These calculated values have been blurred a little, so none is exact

1. 4H-SiC, first-neighbour pair formed by substitutional F on the C site and the P-on-C substitution: approximate HSE06 transition level below conduction band (+1/0) 0.77 eV
2. hexagonal La2O3, Sr_La-Y_La complex: approximate HSE06 (remark: the host may rearrange around Sr_La–Y_La(+1)) +1/0 thermodynamic level below the CBM 5.2 eV
3. theta-Al2O3 (C2/m), extra H atom between lattice sites as a nearest neighbour of one Ga atom in place of a host Al atom: approximate HSE06 CBM-referenced depth of ε(+1/-1) 2.38 eV
4. β-Si3N4, substitutional B on the Si sublattice: approximate HSE06 E_C − ε(0/-1) 5 eV